1. BiVO4 (#88), cerium substituting for bismuth, under the most favorable growth conditions for the defect: ML-r2SCAN with HSE06 band edges (remark: further charges may be stable) defect formation energy at mid-gap 0.05 eV
2. LiCuMg3S4 (#160), hydrogen interstitial defect, under the most favorable growth conditions for the defect: ML-r2SCAN with HSE06 band edges (remark: further charges may be stable) defect formation energy at mid-gap 1.87 eV
3. La3Sb5O12 (I-43m), Fe on Sb's site: an ML model of the study of a defect (r2SCAN, against HSE06's band edges) (remark: further charges may be stable) mid-gap defect formation energy in the most favourable chemical-potential limit 1.33 eV
4. Cu2CdSnTe2Se2 (C2), Se vacancy, in the growth that favours it most: ML-r2SCAN+rVV10 with HSE06 band edges (remark: further charges may be stable) defect formation energy at mid-gap 1.28 eV